Formula	Space group	Theory	Estimated energy band gap [eV]
Mg31InAsSe31	R3m	ML-HSEsol	2.2